Surrogate-model predictions

When monoclinic Pt3Si(10-1) on top of cubic ThTe(110) is calculated with estimated r²SCAN+rVV10, the W_sep is 3.41 J/m².

When orthorhombic ZrSi2(001) on top of cubic TiIr3(110) is calculated with estimated r²SCAN+rVV10, the W_sep is 4.56 J/m².

We ran estimated r²SCAN+rVV10 on cubic SrMg(110) on top of monoclinic Ba2ZnO3(001) (remark: this method failed a lab check: work of separation) and found that its W_sep is 0.84 J/m².

We ran estimated r²SCAN+rVV10 on R-3 ZnSnF6(01-12) on Pbca HfO2(011) and found that its W_sep is 0.9 J/m².

We ran estimated r²SCAN+rVV10 on cubic Nb3Al2C(100) on top of cubic Al(100) and found that its W_sep is 3.29 J/m².

When cubic YPt2(100) on top of cubic LiGa(111) is calculated with estimated r²SCAN+rVV10, the W_sep is 2.16 J/m².

When tetragonal FePt(100) on top of rhombohedral Ni3Se2(10-11) is calculated with estimated r²SCAN+rVV10, the W_sep is 2.19 J/m².

We ran estimated r²SCAN+rVV10 on cubic PtP2(100) on top of cubic Cu3NbS4(100) and found that its W_sep is 0.88 J/m².

We ran estimated r²SCAN+rVV10 on V(110) bonded to ε-TaN-structured TaN(10−11) (remark: this method has passed no lab check, and failed one on pairs that react) and found that its W_sep is 4.63 J/m².

When cubic RuAl(111) on top of cubic CdSe(111)A is calculated with estimated r²SCAN+rVV10 (remark: this method failed a lab check: work of separation), the W_sep is 1.98 J/m².

We ran estimated r²SCAN+rVV10 on Fd-3m LaNi2(100) on Pnma HfSi(110) and found that its W_sep is 3.04 J/m².

When P63/mmc Ho(10-11) on P-3m1 Ti2O(0001) is calculated with estimated r²SCAN+rVV10, the W_sep is 3.24 J/m².